Estimates, from a fitted model

# ML-estimated static dielectric constant; ML-estimated volume per atom [Å³]; ML-estimated Young's modulus [GPa]; ML-estimated Debye temperature [K]
MnBa2Ge2O7 | 9.6 16.60 82 335
PbO0.94S0.06 | 23.3 20.4 41.8 164
AgRbBr2 | 8.0 31.4 20.4 137
Ca3Si0.75Ge0.25O | 27.9 21.2 105 453
InCl3 | 6.4 26.5 20.0 166
AlSmSe3 | 15.5 24.6 67 241
K3Sb0.9O0.1 | 10.4 40.3 17.6 177
EuTaSiO6 | 19.6 12.43 188 437
PbTi0.77Hf0.23O3 | 150 13.16 111 299
BaBrCl | 8.0 31.3 36.4 197
GaTmO3 | 13.1 11.73 226 486
TiPrSbO6 | 21.7 13.14 170 453
Zn0.5As0.5N (P63mc) | 10.7 12.06 210 523
CaI2O8 | 8.9 14.10 72 316
Sr2PCl5O6 | 7.0 19.04 33.6 248
Ca2TaLaO6 | 28.7 13.75 176 436
MoTi2MgCa3O11 | 48.7 11.64 180 563
Nb2ZnI12 | 7.5 39.4 17.7 113
cubic Be0.19Mg0.81O (Fm-3m, no. 225) | 9.9 8.90 304 930
Ba2TbNb0.2Ta0.8Ce0.018O6.04 | 36.7 15.24 200 407
PrBa4B3O10 | 12.3 15.57 80 324
BaTi0.4Zr0.6O3 | 88 13.91 253 511
Sr2InNbMo0.0198W0.0002O6.06 | 26.4 13.32 185 455
Gd6Se10O39 | 8.6 14.68 64 294
Ba3N2 | 34.6 27.6 35.7 164
tetragonal AlRbS2 (I-42d, no. 122) | 7.7 26.5 32.0 231
Li2SrP4O12 | 6.8 12.05 79 476
Ba3CuNb2O9 | 35.0 13.63 176 398
Cs2WO0.26Cl5.74 | 6.1 30.0 17.4 138
orthorhombic TiTaNdS6 (Pnma, no. 62) | 40.2 20.9 76 288
CsAgS | 8.7 31.8 20.5 131
Ba2Yb0.0013Ce0.0147YNbO6.032 | 43.2 15.02 209 457